Se dissolved in Cu at 500 K | ML-r²SCAN | Gibbs free energy of grain boundary segregation -0.83 eV
Cr dissolved in Ta at 550 K | ML-r²SCAN | Gibbs free energy of grain boundary segregation -0.62 eV
La dissolved in Co at 750 K | ML-r²SCAN | Gibbs free energy of grain boundary segregation -1.97 eV
Na dissolved in Ir at 750 K | ML-r²SCAN | Gibbs free energy of grain boundary segregation -0.90 eV